Rough figures, taken from calculations and perturbed at random

According to approximate HSE06, the Ge_Y-V_Y pair in cubic Y2O3 (space group Ia-3) (remark: the host may rearrange around Ge_Y–v_Y(0)) has a binding energy with pair and constituents neutral of 3.37 eV.
At the approximate HSE06 level, the B_Al-S_N complex in wurtzite AlN shows a E_B (neutral) of 1.07 eV.
At the approximate HSE06 level, a nearest-neighbor pair of a C atom at an interstitial site and Ga substituting for Si in Si-I shows a binding energy, neutral complex from neutral partners of 1.05 eV.
According to approximate HSE06, a single In atom replacing Ga adjacent to Ca occupying one Ga site in wurtzite GaN (space group P63mc) has an energy lowering upon pairing, Ca_Ga(0) + In_Ga(0) → Ca_Ga–In_Ga(0) of -0.04 eV.
At the approximate HSE06 level, the nearest-neighbour pair of substitutional Zn on the Ga site and Ca occupying one Ga site in β-Ga2O3 shows a Fermi-level-dependent binding energy at the conduction band's bottom of -0.54 eV.
According to approximate HSE06, Sn replacing a Si atom paired with a Cu interstitial in alpha-quartz SiO2 has a neutral complex dissociation energy of 1.73 eV.
According to approximate HSE06, a complex of a Mg atom occupying a C site and O replacing a C atom in C (space group Fd-3m) has a binding energy for E_F pinned at mid-gap of 5.43 eV.
At the approximate HSE06 level, the O_C-V_C complex in 3C-SiC (space group F-43m) shows a binding energy of the pair in charge state 0 of 2.09 eV.
At the approximate HSE06 level, B on Si's site next to a vacancy of N in Si2N2O (space group Cmc21) (remark: B_Si–v_N(+2) can rearrange into a lower defect; B_Si–v_N can rearrange into a lower defect; v_N can rearrange into a lower defect) shows a binding energy (positive if they attract) (B_Si(+1) + v_N(+1) → B_Si–v_N(+2)) of 3.55 eV.
At the approximate HSE06 level, Ge in place of one In atom next to Mg in place of one In atom in bixbyite In2O3 shows a binding energy for Ge_In(+1) + Mg_In(-1) → Ge_In–Mg_In(0) of 0.16 eV.
At the approximate HSE06 level, the N_O-Nb_Zr pair in monoclinic ZrO2 shows an association energy for N_O(-1) + Nb_Zr(-1) → N_O–Nb_Zr(-2) of -0.17 eV.
According to approximate HSE06, substitutional Al on the Ti sublattice paired with a Mg atom occupying a Ti site in anatase TiO2 has an energy released by the reaction Al_Ti(-1) + Mg_Ti(-2) → Al_Ti–Mg_Ti(-3) of -0.03 eV.